{"formula": "C3O2S2F4 (100) surface", "sg": "P2_1/c", "xc": "ML-r²SCAN+rVV10", "surface energy [J/m²]": 0.11}
{"formula": "potassium telluride (111)/terbium(10-10) stack", "xc": "ML-r²SCAN+rVV10", "remark": "this method failed a lab check", "work of separation [J/m²]": 0.68}
{"formula": "a-(HfO2)0.621(Al2O3)0.255(Lu2O3)0.124", "xc": "ML-r²SCAN+rVV10", "remark": "a learned potential made the glass", "Young's modulus [GPa]": 144}
{"formula": "Nb4IrC3 (10-12) surface", "sg": "P6_3/mmc", "xc": "ML-r²SCAN", "surface energy [J/m²]": 2.44}
{"formula": "IrPd3Ga4", "sg": "Pmc2_1", "xc": "ML-r²SCAN", "estimated band gap [eV]": 0.00}
{"formula": "FeHSe2", "sg": "Pca21", "xc": "ML-r²SCAN", "mean lattice thermal conductivity with one isotope of each element at 300 K by the Boltzmann equation in r2SCAN [W/(m K)]": 3.06}
{"formula": "Ir(001) on In2O3(110) (bixbyite structure)", "xc": "ML-r²SCAN+rVV10 with HSE06 band edges", "electron barrier [eV]": -0.03}
{"formula": "Ge9Se4I12Br10", "sg": "P-1", "xc": "ML-r²SCAN+rVV10", "estimated band gap [eV]": 1.46}
{"formula": "a-Si0.7Zr0.3O1.15N0.567", "xc": "ML-r²SCAN+rVV10", "remark": "a learned potential made the glass", "formation energy [eV/atom]": -2.45}
{"formula": "niobium disulfide/1L-SnSe junction", "xc": "ML-r²SCAN+rVV10", "unrelaxed work of separation [J/m²]": 0.49}
{"formula": "Cs3In2GaSb12", "sg": "C2", "xc": "ML-r²SCAN", "bulk modulus [GPa]": 14.9}
{"formula": "Ru", "sg": "P6_3/mmc", "case": "isolated Nb solute atom", "xc": "ML-r²SCAN", "heat of solution from its element [eV]": -0.55}